Machine-learning estimates, not calculations

SiC (F-43m), interstitial tin diffusion, 3C, 1+ charge state | ML-estimated r²SCAN | migration barrier 3.2 eV